Crystal, Symmetry, Theory, Electron effective mass [m_e]
BaLu2O4, Pnma, ML-DFT-r2SCAN, 0.65
Rb7Mg8AgI24, P-4, ML-r2SCAN+rVV10, 0.38
AsTeO4Br, Pmn21, ML-r2SCAN+rVV10, 1.14
C9H13N3O4, P-1, ML-DFT-r2SCAN, 7.3